Properties predicted by machine learning (not calculations):

cubic BaF<sub>2</sub>(111)/B2 TbMg(110) interface
functional: ML-r2SCAN+rVV10
remark: this method failed a lab check
W<sub>sep</sub>: 1.00 J/m²

Fm-3m Pd(110) on F-43m SiGe(110)
functional: ML-r2SCAN+rVV10
remark: this method failed a lab check
W<sub>sep</sub>: 4.13 J/m²